Values estimated by a neural network for real and hypothetical materials

When a neutral selenium vacancy in Bi2 O2 Se1 (I4/mmm) (at the Se-rich extreme) is calculated with ML-DFT (r2SCAN), the formation energy is 2.0 eV.
We ran ML-DFT (r2SCAN) on a neutral P vacancy in Mg2Sn2As3P (C2) (P-rich) and found that its formation energy is 2.3 eV.
We ran ML-DFT (r2SCAN) on a neutral niobium vacancy in Nb1 O5 V1 (Pnma) (at the Nb-rich extreme) and found that its formation energy is 14.8 eV.
When a neutral yttrium vacancy in Ba1 Ga3 O7 Y1 (Cmm2) (at the Y-rich extreme) is calculated with ML-DFT (r2SCAN), the formation energy is 14.4 eV.